Compound	Space group	System	Functional	Remark	Result
triclinic SrRhF6	P-1	(11-2) surface plane	ML-r2SCAN meta-GGA	-	surface energy 0.31 J/m²
melt-quenched amorphous (SiO2)0.91(HfO2)0.09	-	-	ML-r2SCAN meta-GGA	a learned potential made the glass	formation energy -2.94 eV/atom